Estimates for ideal, clean interfaces

- P4/nmm ZrSiSe(001) on P21/m ZrSe3(001): ML-r2SCAN+rVV10 (remark: this method failed a lab check: work of separation) W_sep 0.32 J/m²
- MoC(10-10) deposited on Ti2C(100): ML-r2SCAN+rVV10 W_sep 4.55 J/m²
- LaRu2(111) deposited on LuPd(110): ML-r2SCAN+rVV10 W_sep 2.5 J/m²
- NiPS3(001) deposited on CaPdF6(01-12): ML-r2SCAN+rVV10 W_sep 0.33 J/m²
- Im-3m Nb(111) on Fm-3m Ni(100): ML-r2SCAN+rVV10 W_sep 4.5 J/m²
- Cmcm ZrSi2(001) on R-3m KYS2(10-14): ML-r2SCAN+rVV10 (remark: this method failed a lab check: work of separation) W_sep 0.63 J/m²
- Fm-3m PtIn2(111) on Pmmn Cu3Al(100): ML-r2SCAN+rVV10 W_sep 1.87 J/m²
- Pt2Ge(10-11) deposited on Ba2ZnAs2(010): ML-r2SCAN+rVV10 (remark: this method failed a lab check: work of separation) W_sep 1.75 J/m²
- Na(110)/Ga2O3(11−20) (corundum structure) interface: ML-r2SCAN+rVV10 (remark: this method failed a lab check: a work of adhesion's change between two substrates) W_sep 1.3 J/m²
- Hf5Ge3(0001) deposited on RuGa2(001): ML-r2SCAN+rVV10 (remark: this method failed a lab check: work of separation) W_sep 2.99 J/m²
- CoSi(100) deposited on SrMg(110): ML-r2SCAN+rVV10 W_sep 2.2 J/m²
- P-3m1 Mg3Sb2(10-11) on I-42d ZnCN2(100): ML-r2SCAN+rVV10 W_sep 0.64 J/m²